Estimated by a model fitted to DFT

Task: estimate the estimated HSE06 result for Ag on Sn's site next to interstitial Be in rutile SnO2 (P42/mnm) (remark: shallow levels aren't counted).
Answer: CBM-referenced depth of ε(+1/0) 2.32 eV

Task: estimate the ML-estimated HSE06 result for one H atom in an interstitial position next to the Be-on-Al substitution in α-Al2O3.
Answer: binding energy (attraction positive) for Be_Al(0) + H_i(+1) → Be_Al–H_i(+1) 0.68 eV

Task: estimate the estimated HSE06 result for the Be_W-Mg_W pair in 2H-WSe2 (P63/mmc).
Answer: binding energy in the neutral charge state 1.35 eV

Task: estimate the ML-HSE06 result for a complex of a Si_Sc substitution and a copper atom at an interstitial site in cubic Sc2O3 (Ia-3).
Answer: binding energy for Si_Sc(+1) + Cu_i(+2) → Si_Sc–Cu_i(+3) 0.26 eV

Task: estimate the surrogate HSE06 result for the Re_Ga-H_i complex in zinc-blende GaSb (F-43m) (remark: shallow levels aren't counted).
Answer: ε(+1/-1) above the valence band maximum 0.55 eV

Q: What does ML-predicted HSE06 give for the W_Zr-V_Zr complex in Hf0.5Zr0.5O2 in hafnia's polar orthorhombic form, with Hf and Zr in alternate (001) planes?
A: The binding energy of the complex formed via W_Zr(-3) + v_Zr(-4) → W_Zr–v_Zr(-7) is -1.22 eV.

Q: What does surrogate HSE06 give for O at an interstitial site directly beside a vacancy left by a missing In atom in InGaZnO4 (P2/m) (an ordered alloy)?
A: The binding energy (positive if they attract) (Fermi level at the conduction band's bottom) is 0.3 eV.

Q: What does estimated HSE06 give for Li on the Si sublattice in the first coordination shell of an empty Si lattice site in β-Si3N4 (remark: shallow levels aren't counted)?
A: The transition level below conduction band (0/-1) is 4.64 eV.

Q: What does ML-r2SCAN give for B-site Ba with an adjacent B vacancy, q = -2 in BAs (zinc-blende)?
A: The diffusion barrier is 3.68 eV.

Task: estimate the ML-estimated HSE06 result for a single Na interstitial with the C_In substitutional defect as its nearest neighbour in zinc-blende InP (F-43m).
Answer: complex binding energy with E_F at mid-gap -0.1 eV

Task: estimate the ML-predicted HSE06 result for the nearest-neighbour configuration of one Ag atom in place of a host Si atom and the Be_Si substitutional defect in silicon.
Answer: binding energy of the complex formed via Ag_Si(+1) + Be_Si(-2) → Ag_Si–Be_Si(-1) 1.53 eV

Task: estimate the ML-HSE06 result for scandium replacing a silicon atom beside substitutional rhenium on the silicon sublattice in α-quartz SiO2 (remark: shallow levels aren't counted).
Answer: depth of the -1/-2 level below the CBM 0.68 eV

Q: What does surrogate HSE06 give for a nearest-neighbor pair of W at an Al site and Fe at an Al site in wurtzite AlN (P63mc)?
A: The binding energy (attraction positive) for Fe_Al(-1) + W_Al(0) → Fe_Al–W_Al(-1) is 0.46 eV.

Q: What does surrogate HSE06 give for the Na_i defect paired with Mg at a site normally held by Si at nearest-neighbour distance in 4H-SiC?
A: The binding energy of the neutral pair is 3.38 eV.

Task: estimate the ML-HSE06 result for the Sn-on-Mg substitution next to the C_i defect in periclase (MgO).
Answer: binding energy for all-neutral constituents 2.13 eV

Q: What does ML-HSE06 give for one Ca atom in place of a host Ge atom adjacent to the Cl interstitial in alpha-quartz GeO2?
A: The neutral-state association energy is 3.33 eV.

Task: estimate the ML-estimated r2SCAN result for W in interstitial configuration in charge state 0 in ZnS (F-43m) (zinc-blende).
Answer: migration barrier 1.13 eV

Q: What does surrogate HSE06 give for the Hf_Ga-O_i pair in wurtzite GaN?
A: The binding energy for E_F pinned at the valence band's top is 0.22 eV.

Q: What does surrogate r2SCAN give for the W_Si-V_Si pair in CoSi2 (fluorite-type)?
A: The long-range migration barrier is 2.35 eV.

Task: estimate the surrogate HSE06 result for Zr on the Y sublattice immediately neighbouring one B atom in place of a host Y atom in bixbyite Y2O3 (remark: shallow levels aren't counted).
Answer: +2/+1 charge-state transition energy above the VBM 0.72 eV

Task: estimate the ML-estimated HSE06 result for the Cu_La substitutional defect next to a single Ca atom replacing La in rhombohedral LaAlO3 (R-3c).
Answer: charge-conserving binding energy for Ca_La(-1) + Cu_La(+1) → Ca_La–Cu_La(0) 0.49 eV

Q: What does ML-estimated HSE06 give for the 1NN complex of Ge at a site normally held by W with Cl occupying one S site in bulk 2H-WS2?
A: The binding energy (Fermi level at the conduction band's bottom) is 1.12 eV.

Task: estimate the ML-estimated HSE06 result for migration of the vanadium interstitial in ZnO (net charge +4).
Answer: migration barrier 1.45 eV

Q: What does surrogate r2SCAN give for Fe_i in the +3 charge state in monoclinic HfO2?
A: The migration barrier is 3.34 eV.